formula & symmetry & method & remark & result \\
\hline
MgSe0.9375Te0.0625/In0.5625Al0.4375As on GaSb(001) & - & ML-HSE06 with spin–orbit coupling & - & estimated band gap Eg of the first layer 3.00 eV \\
Pt₄₁Cu₂Al₁₅ & P4̄2m, #111 & ML-r²SCAN & probably metallic, and in good metals electrons carry most of the heat & minimum lattice contribution to the thermal conductivity 0.85 W/m·K \\